crystal, space group, case, functional, energy of formation [eV]
MgHg₃O₄, P-43m, "neutral vacancy on the oxygen sublattice, oxygen chemical potential at its upper limit", ML-r2SCAN+rVV10, 1.19
Cu₁₁Ga, Cmmm, "neutral vacancy on the copper sublattice, copper chemical potential at its upper limit", ML-r2SCAN, 0.82
ZrMg₂Ga₄, P-1, "neutral vacancy on the zirconium sublattice, zirconium chemical potential at its upper limit", ML-r2SCAN, 2.42
Sr₃Hf₂O₇, Ccce, "neutral vacancy on the hafnium sublattice, hafnium chemical potential at its upper limit", ML-r2SCAN, 16.31
Ag₂TaO₄, C2/m, "neutral vacancy on the oxygen sublattice, oxygen chemical potential at its upper limit", ML-r2SCAN, 0.82
Sr₃(CaO₃)₂, R-3c, "neutral vacancy on the strontium sublattice, strontium chemical potential at its upper limit", ML-r2SCAN, 8.00
RaIrO₃, C2/m, "neutral vacancy on the iridium sublattice, iridium chemical potential at its upper limit", ML-r2SCAN, 0.69
PbY₄Te₃, Cmmm, "neutral vacancy on the tellurium sublattice, tellurium chemical potential at its upper limit", ML-r2SCAN+rVV10, 4.21
BaGeN₂, P4/nmm, "neutral vacancy on the barium sublattice, barium chemical potential at its upper limit", ML-r2SCAN, 5.18
Li₄Rh₈BiTe₃, Pm-3m, "neutral vacancy on the bismuth sublattice, bismuth chemical potential at its upper limit", ML-r2SCAN+rVV10, 2.36
Sn₃Te₄, R-3m, "neutral vacancy on the tellurium sublattice, tellurium chemical potential at its upper limit", ML-r2SCAN+rVV10, 1.10
Ca2Rh4GeSb3, P-4m2, "neutral Rh vacancy, Rh-rich", ML-r2SCAN, 0.89